Estimates for ideal, clean interfaces

crystal  method  work of separation W_sep [J m⁻²]
tetragonal Ba₃In₂O₆ (001)/cubic ScPdSb (100) interface  estimated r2SCAN+rVV10  0.76
cubic NiAl (110)/tetragonal TaO₂ (100) interface  estimated r2SCAN+rVV10  1.3
tetragonal TiGa₃ (001)/cubic Co₂MnSn (111) interface  estimated r2SCAN+rVV10  4.05
Pm-3m HoHg(100) on Pm-3n Mo3Ge(111)  estimated r2SCAN+rVV10  3.64